Estimated by a model fitted to DFT

formula & space group & case & functional & result \\
\hline
bixbyite In2O3 & Ia-3 & 1NN complex of Si on the O sublattice with Al on the In sublattice & ML-HSE06 & energy gain upon Al_In(0) + Si_O(0) → Al_In–Si_O(0) 0.64 eV \\
zinc-blende GaAs & - & complex of N substituting for As and Zr substituting for Ga & ML-HSE06 & binding energy of the neutral pair 0.43 eV \\
β-Ga2O3 & C2/m & first-neighbour pair formed by K at a site normally held by Ga and the Zn-on-Ga substitution & estimated HSE06 & energy released by the reaction K_Ga(-1) + Zn_Ga(-1) → K_Ga–Zn_Ga(-2) 0.04 eV \\
monoclinic HfO2 & P21/c & substitutional Y on the Hf site in the first coordination shell of one O atom in an interstitial position & ML-estimated HSE06 & pair binding energy at total charge +1 0.94 eV \\
MgO & Fm-3m & nearest-neighbor pair of a N interstitial and a C atom occupying an O site & estimated HSE06 & binding energy of the +1 complex 3.63 eV \\
zinc-blende InP & F-43m & In at an interstitial site adjacent to B on the In sublattice & ML-HSE06 & binding energy (positive if they attract) (Fermi level at the valence band's top) 0.73 eV \\
3C-SiC & F-43m & nearest-neighbor pair of interstitial nitrogen and a potassium interstitial & surrogate HSE06 & complex binding energy for total charge +2 0.04 eV \\
Hf0.5Zr0.5O2 in hafnia's polar orthorhombic form, with Hf and Zr in alternate (001) planes & - & substitutional indium on the hafnium sublattice paired with a Mg_Hf substitution & ML-predicted HSE06 & binding energy (positive if they attract) (Fermi level at mid-gap) -0.22 eV \\